The following values are all machine-learning estimates of the named functional's results, rather than calculations or measurements. Some random noise has been added.

Evaluating the incremental interstitial binding energy for interstitial C added to a vacant site bordered by two Mg in substitutional positions in germanium (remark: all defects neutral) with surrogate HSE06 gives 4.1 eV.
Entry for the Ta2C/Ge(111) heterointerface hosting the Cl_i defect (remark: an idealized interface): surrogate r2SCAN interfacial segregation energy (energy at the preferred interface site, taking the semiconductor interior as zero) = about -2.48 eV.
In the case of the interface between Co(0001) and SrO-ended cubic perovskite-type SrTiO3(001) containing a sheet density of 4.0e14 Cl atoms per cm² (remark: not checked against measurements), the separation energy per unit area (after relaxation, impurity kept on the side that minimizes the energy) from surrogate r2SCAN is 0.10 J/m2.
Q: What is the surrogate r2SCAN energy of segregation (dopant at the optimal interface site minus dopant in the semiconductor) for an extra Al atom between lattice sites located at the Si(110)/Ca5Ge3 boundary (remark: an idealized interface)? A: -2.1 eV.
The interfacial work of separation for Pt3Sn(111) on S-ended Ti2SC(0001) (211 MAX structure) with Mn at an areal density of 8.7 nm^-2 where the two meet (remark: this method has passed no lab check, and failed one on pairs that react), according to surrogate r2SCAN+rVV10, is 3.2 J/m2.
With surrogate HSE06, the pair binding energy (neutral charge states, negative if unbound) for an extra Nb atom between lattice sites immediately neighbouring one Mo atom in place of a host Ga atom in GaAs is about 1.8 eV.
When the Re/Si(110) heterointerface hosting an interstitial Zn atom (remark: an idealized interface) is treated with surrogate r2SCAN, the interfacial segregation energy is about -2.2 eV.
For the interfacial segregation energy (energy at the preferred interface site, taking the semiconductor interior as zero) for the Pd_i defect where Yb meets Si(111) (remark: an idealized interface), the surrogate r2SCAN value is -2.5 eV.
